KCu2Se4 (I-42m)
functional: ML-DFT (r2SCAN)
formation energy from the elements: -0.40 eV/atom

PtAu₃Bi₈ intermetallic (No. 221), (110) facet
functional: an ML model of the study of adsorption in HSE06 (starting from r2SCAN's structures)
DFT-HSE06 adsorption energy of atomic hydrogen: 0.09 eV

amorphous (Ta₂O₅)₀.₄₃₃(TeO₂)₀.₄₂₅(Bi₂O₃)₀.₁₄₂
functional: ML-DFT (r2SCAN)
remark: a learned potential made the glass
static dielectric constant: 21.7

Pm-3m ScRh3(100) on Cmcm Ca3VN3(010)
functional: ML-r2SCAN+rVV10 with HSE06 band edges
remark: this method failed a lab check
n-type SBH: 0.88 eV